Formula; Theory; Density [g/cc]
YAlSiON glass (17.1 at.% Y, 13.9 at.% Al, 9.8 at.% Si, 45.6 at.% O and 13.6 at.% N); an ML model of a learned potential; 4.0
silicon tantalum oxide glass (Si₀.₅₈Ta₀.₄₂O₂.₂₁); an ML model of a learned potential; 4.2
amorphous Si24Sb17Ge11Te48; an ML model of a learned potential; 4.9
S-As glass (23 at.% As, balance S); an ML model of a learned potential; 2.5
TaSiLaON glass (14.1 at.% Ta, 12.7 at.% Si, 8.4 at.% La, 48 at.% O and 16.8 at.% N); an ML model of a learned potential; 5.9
Si-Sb-Te-As-Ge glass (26 at.% Sb, 24 at.% Te, 13 at.% As and 9 at.% Ge, balance Si); an ML model of a learned potential; 5.0
aluminum silicon scandium oxide glass (Al₀.₅Si₀.₂₇Sc₀.₂₃O₁.₆₃₅); an ML model of a learned potential; 2.9
AlSiON glass (26.5 at.% Al, 14.2 at.% Si, 41.5 at.% O and 17.8 at.% N); an ML model of a learned potential; 2.9
amorphous As92Ti8 oxynitride with 26% N; an ML model of a learned potential; 4.0
Se-As-Sb-Te glass (33 at.% As, 18 at.% Sb and 11 at.% Te, balance Se); an ML model of a learned potential; 4.9
silicon aluminum lanthanum strontium oxide glass (Si₀.₄₇Al₀.₃La₀.₁₉Sr₀.₀₄O₁.₇₁₅); an ML model of a learned potential; 3.4
scandium aluminum silicon titanium oxide glass (Sc₀.₄₅Al₀.₄₂Si₀.₀₉Ti₀.₀₄O₁.₅₆₅); an ML model of a learned potential; 3.3
amorphous Ge17As5S78; an ML model of a learned potential; 2.3
amorphous Si48Al37Ta12Ti3 oxide; an ML model of a learned potential; 3.0
Se-Si-As glass (21 at.% Si and 5 at.% As, balance Se); an ML model of a learned potential; 3.4
lanthanum silicon yttrium oxide glass (La₀.₅Si₀.₄₆Y₀.₀₄O₁.₇₃); an ML model of a learned potential; 4.7